# Approximate values from a learned model for possibly hypothetical materials (not calculations)

[ML-r2SCAN+rVV10] amorphous H-Si-C (35 at.% Si and 27 at.% C, balance H, ρ = 2.169 g/cm³) (remark: a learned potential made the glass): E_form = 0.0 eV per atom